* AgUO3(11-20) (R3c, No. 161): an ML model of the study of adsorption in HSE06+D4 (starting from r2SCAN's structures) adsorption energy of hydrogen from HSE06 with the D4 dispersion correction -0.51 eV
* Sc2RhSn (P-4, No. 81): ML-r2SCAN predicted E_gap 0.00 eV
* BaPdS2 (Cmcm, No. 63), Co atom occupying a Pd lattice site, under the most favorable growth conditions for the defect: ML-r2SCAN+rVV10 with HSE06 band edges (remark: further charges may be stable) formation energy with the Fermi level at midgap 0.24 eV
* Hf18Ta3C7N14 (Cm, No. 8): ML-r2SCAN E_form -1.59 eV/atom
* Sn2GaF6 (P-4): ML-r2SCAN+U CBM effective mass 1.26 mₑ
* Rb2ZrP2 (P1, No. 1): ML-r2SCAN+rVV10 (remark: without LO-TO splitting) maximum zone-center phonon frequency (no LO-TO splitting) 388 cm^-1
* K2Mg(NH2)4 (P-1): ML-r2SCAN CBM effective mass 0.48 mₑ
* MgMnSn4Se6 (R32, No. 155): ML-r2SCAN+rVV10 CBM effective mass 0.33 mₑ
* Li14Si5Se13 (Pnma): ML-r2SCAN K0 30.7 GPa
* SrMgGeO4 (Pna2_1, No. 33): ML-r2SCAN shear modulus G 34.4 GPa
* SnSiTe3 (C2/m, No. 12): ML-DD-r2SCANH with spin-orbit coupling predicted E_gap 0.71 eV
* β-Ga2O3(100)/lanthanum monosilicide interface: ML-r2SCAN with HSE06 band edges (remark: this method failed a lab check) barrier height ΦBn 0.01 eV
* ZnSiO3 (Fmmm): ML-r2SCAN average LTC at 300 K excluding isotope scattering, from r2SCAN Boltzmann transport calculations 3.4 W/m·K
* Ag(111) on Li2SiO3(100) (lithium metasilicate structure): ML-r2SCAN+rVV10 with HSE06 band edges barrier height ΦBn 3.74 eV
* LaPd2Pt (Pmmn, No. 59): ML-r2SCAN intraband plasma frequency 3.49 eV
* LaY8Cu3S4 (P4/mmm, No. 123): ML-r2SCAN αV/3 at 300 K 11.7 ppm/K
* melt-quenched amorphous Si17Sb9Se74: ML-r2SCAN+D3 (remark: a learned potential made the glass) predicted Eg (without band tails) 1.72 eV
* SrCu2Ga3 (Immm, No. 71): ML-r2SCAN intraband plasma frequency 4.88 eV
* Ac2Cu3 (Cmcm), (010) surface: ML-r2SCAN r²SCAN ΔE_ads(Cl) -2.89 eV
* single-layer gallium telluride contacted by Ti2CCl2: ML-r2SCAN+rVV10 with HSE06 band edges (remark: this method failed a lab check) barrier height ΦBn 1.13 eV
* Mg3Zr8In3N19 (P-1): ML-r2SCAN predicted E_gap 0.89 eV
* gallium arsenide–In0.125Al0.125Ga0.75P heterointerface, pseudomorphic on GaAs0.8125P0.1875(001): ML-HSE06+SOC (remark: this method failed a lab check) band offset CBM(In0.125Al0.125Ga0.75P) − CBM(GaAs) 0.09 eV
* Ba2InGa2 (C2/m): ML-r2SCAN K0 29.9 GPa
* Co (Fm-3m), dilute Si solute: ML-r2SCAN enthalpy of solution from the pure element -1.11 eV